Neural-network predictions for known or invented materials (not first-principles results)

Formula	Symmetry	System	Method	γ_surf [J/m²]
Fr₄KPdSb₂ (022̄3)	P3₁21, #152	-	ML-r2SCAN	0.18
In₃PdS₂Se₄Tl₆ (001)	P4mm, #99	-	ML-r2SCAN+rVV10	0.29
Cs2BrCl5	P21/m	(10-1) surface	ML-r2SCAN	0.10
Nb₅O₁₆Ti₃ (110)	P4̄2₁m, #113	-	ML-r2SCAN	0.97